{"formula": "NiZrSnO6", "sg": "P4, #75", "xc": "ML-r2SCAN+U", "estimated band gap [eV]": 0.79}
{"formula": "InP (001) covered by HfH2", "xc": "ML-r2SCAN with HSE06 band edges", "remark": "this method failed a lab check", "electron barrier [eV]": 0.22}
{"formula": "Ti5Si4 (001)/ZrTe5 (010) interface", "xc": "ML-r2SCAN+rVV10", "remark": "this method failed a lab check", "work of separation [J/m²]": 1.51}
{"formula": "TiS2/monolayer ZrS2 contact", "xc": "ML-r2SCAN+rVV10 with HSE06 band edges", "remark": "this method failed a lab check", "electron barrier [eV]": 0.86}
{"formula": "Pt (111)/B-terminated ScB2 (0001)", "xc": "ML-r2SCAN+rVV10", "remark": "this method failed a lab check", "work of separation [J/m²]": 4.78}
{"formula": "Ce2O3(SeO3)2", "sg": "P2_1/c, #14", "xc": "ML-HSE06, on the structure from r2SCAN", "electronic permittivity in HSE06": 3.58}
{"formula": "WFe2", "sg": "P-3m1, #164", "case": "(10-10) surface plane", "xc": "ML-r²SCAN", "surface energy [J/m²]": 2.97}
{"formula": "InSbO3", "sg": "C2, #5", "case": "(101) surface plane, from the bulk band edges", "xc": "ML-r2SCAN+rVV10", "ionization energy [eV]": 6.07}
{"formula": "amorphous Sb75Al25 oxide", "xc": "an ML model of a learned potential", "density [g/cm³]": 4.19}
{"formula": "KNa11Al4F24", "sg": "P1, #1", "case": "interchange of one Al atom and one Na atom, charge: 0", "xc": "ML-r²SCAN", "energy to exchange two nearby atoms [eV]": 1.86}
{"formula": "In0.3125Al0.4375Ga0.25As/Al0.9375Ga0.0625As on GaAs(110)", "xc": "ML-HSE06 + spin-orbit coupling", "remark": "this method failed a lab check", "electron barrier from the first layer into the second [eV]": 0.01}
{"formula": "I222 Ag2BaSnSe4(001) on Fm-3m NaBr(110), fit 2", "xc": "ML-r2SCAN+rVV10", "remark": "this method failed a lab check", "work of separation [J/m²]": 0.34}
{"formula": "YV4Fe8", "sg": "I4/mmm, #139", "case": "(001) surface plane", "xc": "ML-r²SCAN", "surface energy [J/m²]": 2.30}
{"formula": "CsBaCaGaTe4", "sg": "C2/c, #15", "xc": "ML-HSE06", "formation energy [eV per atom]": -1.36}
{"formula": "K3Sc3Po2Se4", "sg": "C2/m", "xc": "ML-r2SCANh", "estimated band gap [eV]": 1.57}
{"formula": "Ca5YAu6", "sg": "Immm, #71", "xc": "ML-HSE06", "estimated band gap [eV]": 0.00}
{"formula": "S5Cu3", "sg": "Cmmm, #65", "xc": "ML-r²SCAN", "bulk modulus [GPa]": 77}
{"formula": "MgGa2 on CdZnTe2(001)", "xc": "ML-r2SCAN with HSE06 band edges", "remark": "this method failed a lab check", "electron barrier [eV]": 0.37}
{"formula": "Mo2CdZn", "sg": "P4/mmm", "case": "(103) surface", "xc": "ML-r²SCAN", "work function [eV]": 4.31}
{"formula": "interface between SiCa and a-ZrO2", "xc": "ML-r²SCAN", "remark": "a learned potential made the glass; this method failed a lab check", "effective work function [eV]": 3.55}
{"formula": "Cu8SnS6", "sg": "Pmn2_1, #31", "case": "(110) surface plane, from the bulk band edges", "xc": "ML-HSE06", "ionization energy [eV]": 5.70}
{"formula": "Sn3Be on amorphous HfSiO4 with 4.5 O/nm² between them", "xc": "ML-r²SCAN", "remark": "a learned potential made the glass; this method failed a lab check", "effective work function [eV]": 4.53}
{"formula": "interface between crystalline Pt3Tc and a-Al2O3, interfacial oxygen 4.5 nm⁻²", "xc": "ML-r²SCAN", "remark": "a learned potential made the glass", "unrelaxed work of separation [J/m²]": 1.80}
{"formula": "amorphous ZrO2–ZnO–Al2O3–Nb2O5 (59 mol% ZrO2, 25.4 mol% ZnO, 8.7 mol% Al2O3, 6.9 mol% Nb2O5)", "xc": "ML-r2SCAN+rVV10", "remark": "a learned potential made the glass", "density [g/cm³]": 5.15}
{"formula": "Pr2Zn2I", "sg": "P63/mmc", "xc": "ML-r2SCAN+rVV10", "remark": "4f levels left out", "estimated band gap [eV]": 0.00}
{"formula": "Pd (111)/monolayer α-In2Se3 (octahedral In down) contact", "xc": "ML-r2SCAN+rVV10 with HSE06 band edges", "remark": "this method failed a lab check", "electron barrier [eV]": -0.20}
{"formula": "HfSc12Co15Ru2Rh4", "sg": "P1, #1", "xc": "ML-r²SCAN", "formation energy [eV per atom]": -0.42}
{"formula": "two-layer ScAgP2Se6 slab", "xc": "ML-r2SCAN+rVV10", "remark": "this method failed a lab check", "work of separation [J/m²]": 0.253}
{"formula": "Ca6TbYO11", "sg": "P-3m1, #164", "xc": "ML-r²SCAN", "bulk modulus [GPa]": 106}
{"formula": "Ba4GeTe2", "sg": "I-42d, #122", "case": "(100) surface plane", "xc": "ML-r²SCAN", "surface energy [J/m²]": 0.46}
{"formula": "amorphous Zr87Si13 oxide", "xc": "ML-r2SCAN+rVV10", "remark": "a learned potential made the glass", "Young's modulus [GPa]": 130}
{"formula": "P63/mmc Ta4AlC3(0001) on C2/m As2Te3(001)", "xc": "ML-r2SCAN+rVV10 with HSE06 band edges", "remark": "this method failed a lab check", "electron barrier [eV]": 0.07}